Q: What does ML-r²SCAN+rVV10 with HSE06 band edges give for monolayer GaTe on Pd(100) (remark: this method failed a lab check)?
A: The Schottky barrier to the conduction band is 0.98 eV.

Task: estimate the ML-r²SCAN with HSE06 band edges result for HfSi2 on GaN(10-10) (remark: this method failed a lab check).
Answer: Schottky barrier to the conduction band 0.61 eV

Q: What does ML-r2SCAN give for Rb₄Zn₃Ag₂F₁₈ (P2₁/c) (remark: without LO-TO splitting)?
A: The highest optical phonon frequency at Γ is 594 cm-1.

Q: What does ML-r2SCAN give for LaAgMgAs2 (P3m1)?
A: The bulk elastic modulus is 68 GPa.

Task: estimate the ML-r2SCAN result for the (102̄) La₈C₈Cl₅ surface (P2₁/c).
Answer: work function φ 2.44 eV

Task: estimate the ML-HSE06+SOC result for the In₀.₄₃₇₅Ga₀.₅₆₂₅As₀.₅P₀.₅–In₀.₅Al₀.₀₆₂₅Ga₀.₄₃₇₅Sb heterointerface, coherently strained to (001)-oriented GaSb (remark: this method failed a lab check).
Answer: band offset VBM(first layer) − VBM(second layer) -0.62 eV

Task: estimate the ML-r²SCAN+rVV10 result for CaO₂(TcO₄) (I4/mmm).
Answer: estimated bandgap energy 0.42 eV

Task: estimate the ML-r²SCAN on a learned potential's paths result for interstitial F diffusion in niobium dioxide fluoride (C2/c) (ion charge: -1, path: the easiest).
Answer: migration barrier Em 0.65 eV